Output of a DFT surrogate for possibly hypothetical materials (not simulated directly)

ML-r2SCAN + spin-orbit coupling predicts that orthorhombic SC$_{10}$O$_2$N$_2$H$_{10}$Br$_4$ [P222, #16] has a coefficient α of the SOC-induced valence-band spin splitting of 0.090 eV Å.